Estimated by a model fitted to DFT

formula  functional  remark  W_sep [J/m2]
TiSi(001) on SrTl(110)  estimated r2SCAN+rVV10  -  1.56
Zr3Ge(100) on SrO(100)  estimated r2SCAN+rVV10  this method failed a lab check: work of separation  1.38
P4/mmm TaRu(101) on F-43m ScPdSb(100)  estimated r2SCAN+rVV10  this method failed a lab check: work of separation  2.62
Fm-3m Al(100) on P42/mnm CoGa3(100)  estimated r2SCAN+rVV10  -  2.45
Pnma Co2Si(101) on Fm-3m Cu(110)  estimated r2SCAN+rVV10  -  3.72
TbHg(110) on AlInAs2(112) [zincblende (110)]  estimated r2SCAN+rVV10  this method failed a lab check: work of separation  1.6
Ca3PN(100) on BaS(100)  estimated r2SCAN+rVV10  -  0.81
Pd7Se2(001) on Ta3S2(010)  estimated r2SCAN+rVV10  -  1.15
Pm-3m PrCd(111) on Pm-3m YbPd(111)  estimated r2SCAN+rVV10  -  2.56
Pd3S(001) on monoclinic MoO2(10-1)  estimated r2SCAN+rVV10  -  1.11
YAlO3(001) on InAs(110)  estimated r2SCAN+rVV10  -  0.89
FeB(001) on Ho(10-10)  estimated r2SCAN+rVV10  -  3.55
ZrRu(100) on TaAs(103)  estimated r2SCAN+rVV10  -  3.5
Im-3m W(111) on R-3m CdCl2(0001)  estimated r2SCAN+rVV10  this method failed a lab check: work of separation  0.49
TiB2(0001) on InSb(111)A  estimated r2SCAN+rVV10  this method failed a lab check: work of separation  2.98
Fm-3m TbTe(100) on Fm-3m PbS(100)  estimated r2SCAN+rVV10  this method failed a lab check: work of separation  1